{"formula": "Co₂CrTi₃TaO₁₂", "sg": "Pc", "xc": "ML-r2SCAN", "G-modulus [GPa]": 84}
{"formula": "Al₂Mg₂O₅", "sg": "Imma", "xc": "ML-r2SCAN", "G-modulus [GPa]": 111}
{"formula": "MoGa₄In₂O₁₂", "sg": "P2₁2₁2₁", "case": "evaluated at temperature T = 300 K", "xc": "ML-r2SCAN", "lattice thermal conductivity κ_pure of isotopically pure material [W/m·K]": 3.01}
{"formula": "Ru₄CaNa", "sg": "F-43m", "xc": "ML-r2SCAN", "G-modulus [GPa]": 40.4}
{"formula": "Ta₆NbBiSr₄O₂₂", "sg": "P1", "xc": "ML-HSE06", "estimated bandgap energy [eV]": 1.20}
{"formula": "Ti₄Cr₃Ag₂Ge₃O₂₄", "sg": "Pmc2₁", "xc": "ML-r2SCAN", "remark": "without LO-TO splitting", "maximum zone-center phonon frequency (no LO-TO splitting) [cm-1]": 1015}
{"formula": "WTiO₅", "sg": "Pnma", "case": "(001) surface, from the bulk band edges", "xc": "ML-r2SCAN+rVV10", "valence band maximum below the vacuum level [eV]": 8.75}
{"formula": "melt-quenched amorphous Co₉₁Sc₉ (at.%)", "xc": "ML-r2SCAN", "remark": "a learned potential made the glass; the modulus is about 15% above a fully relaxed glass's", "Young's modulus [GPa]": 142}
{"formula": "junction between Al₀.₅Ga₀.₅As and In₀.₁₈₇₅Al₀.₀₆₂₅Ga₀.₇₅As₀.₈₁₂₅P₀.₁₈₇₅ on GaAs(001)", "xc": "ML-HSE06 + spin-orbit coupling", "remark": "this method failed a lab check", "valence band discontinuity ΔEv (positive if higher in Al₀.₅Ga₀.₅As) [eV]": -0.23}
{"formula": "Ti₁₆H₃₂N₂O₉", "sg": "C2", "xc": "ML-r2SCAN+rVV10", "estimated bandgap energy [eV]": 0.00}
{"formula": "Cu2SnSiTeS3", "sg": "P1", "xc": "ML-r2SCAN", "remark": "without LO-TO splitting", "maximum zone-center phonon frequency (no LO-TO splitting) [cm-1]": 489}
{"formula": "La3Ga2Ge4", "sg": "P2/c", "xc": "ML-r2SCAN", "ωp [eV]": 2.98}
{"formula": "MgZnHPd₁₀", "sg": "F-43m", "xc": "ML-r2SCAN", "K0 [GPa]": 167}
{"formula": "HgMg₂CdBa₂O₆", "sg": "P4/mmm", "case": "(101) surface, from the bulk band edges", "xc": "ML-r2SCAN", "valence band maximum below the vacuum level [eV]": 3.86}
{"formula": "Au₇W₃Ag₇O₂₄", "sg": "P4/mmm", "case": "(101) surface", "xc": "ML-r2SCAN+U", "surface energy γ [J/m^2]": 0.52}
{"formula": "Be₂ZnSe₃", "sg": "Cmc2₁", "xc": "ML-r2SCAN+rVV10, quasi-harmonic to first order", "mean linear thermal expansion coefficient at 300 K from r2SCAN [10⁻⁶/K]": 7.9}